{"compound": "TaNiAsPtSe2", "space_group": "Pmmm", "method": "ML-r²SCAN", "dielectric loss factor ε″ at 633 nm wavelength": 16}
{"compound": "PtGeF6", "space_group": "C2/m, #12", "method": "ML-r²SCAN+rVV10", "estimated direct band gap [eV]": 2.0}